Approximate values from a learned model for materials that may not exist:

When NaGaS2 (space group P2/c) is calculated with ML-r2SCAN meta-GGA (remark: without LO-TO splitting), the maximum zone-center phonon frequency (no LO-TO splitting) is 399 cm^-1.
We ran ML-r2SCAN0 on barium aluminate (space group Pbcn) (remark: without LO-TO splitting) and found that its maximum zone-center phonon frequency (no LO-TO splitting) is 972 cm^-1.
We ran ML-r2SCAN meta-GGA on Li2BaS2 (space group I4/mmm) (remark: without LO-TO splitting) and found that its maximum zone-center phonon frequency (no LO-TO splitting) is 405 cm^-1.
When HP2O3 (space group P1) is calculated with ML-r2SCAN meta-GGA (remark: without LO-TO splitting), the maximum zone-center phonon frequency (no LO-TO splitting) is 2558 cm^-1.
When Al2Ag2Te3Se (space group C2) is calculated with ML-r2SCAN+rVV10 (remark: without LO-TO splitting), the maximum zone-center phonon frequency (no LO-TO splitting) is 341 cm^-1.
We ran ML-r2SCAN+rVV10 on NF4Cl (space group P4/nmm) (remark: without LO-TO splitting) and found that its maximum zone-center phonon frequency (no LO-TO splitting) is 1514 cm^-1.
We ran ML-r2SCAN+rVV10 on ZrBiTe (space group P4/nmm) (remark: without LO-TO splitting) and found that its maximum zone-center phonon frequency (no LO-TO splitting) is 186 cm^-1.
We ran ML-HSEsol on Mg3CdTe4 (space group P-43m) (remark: without LO-TO splitting) and found that its maximum zone-center phonon frequency (no LO-TO splitting) is 268 cm^-1.